Rough figures, taken from calculations and perturbed at random

O-site C (CO) in ferroelectric orthorhombic hafnium oxide was studied in approximate HSE06, where its ε(3+/2+) − E<sub>v</sub> equals 2.79 eV.